{"compound": "amorphous silicon aluminum boron oxide (Al/(Si+Al+B) = 0.2, B/(Si+Al+B) = 0.18)", "method": "ML-r2SCAN+rVV10", "remark": "a learned potential made the glass", "formation energy E_f [eV atom⁻¹]": -2.91}
{"compound": "amorphous Fe87Al13 oxynitride with 39% N", "method": "ML-r2SCAN+rVV10", "remark": "a learned potential made the glass", "formation energy E_f [eV atom⁻¹]": -1.32}
{"compound": "amorphous Fe72Co17B6P5", "method": "ML-r2SCAN", "remark": "a learned potential made the glass", "formation energy E_f [eV atom⁻¹]": 0.03}
{"compound": "amorphous silicon aluminum calcium oxide (Al/(Si+Al+Ca) = 0.35, Ca/(Si+Al+Ca) = 0.08)", "method": "ML-r2SCAN+rVV10", "remark": "a learned potential made the glass", "formation energy E_f [eV atom⁻¹]": -3.08}
{"compound": "amorphous Si-Ge-S (24 at.% Ge and 22 at.% S, balance Si)", "method": "ML-r2SCAN+rVV10", "remark": "a learned potential made the glass", "formation energy E_f [eV atom⁻¹]": -0.05}
{"compound": "amorphous Sb16Te43Se41", "method": "ML-r2SCAN+rVV10", "remark": "a learned potential made the glass", "formation energy E_f [eV atom⁻¹]": 0.01}
{"compound": "amorphous zirconium titanium lanthanum silicon oxide (Ti/(Zr+Ti+La+Si) = 0.23, La/(Zr+Ti+La+Si) = 0.2, Si/(Zr+Ti+La+Si) = 0.09)", "method": "ML-r2SCAN+rVV10", "remark": "a learned potential made the glass", "formation energy E_f [eV atom⁻¹]": -3.57}
{"compound": "amorphous lanthanum zirconium germanium oxide (Zr/(La+Zr+Ge) = 0.41, Ge/(La+Zr+Ge) = 0.07)", "method": "ML-r2SCAN+rVV10", "remark": "a learned potential made the glass", "formation energy E_f [eV atom⁻¹]": -3.61}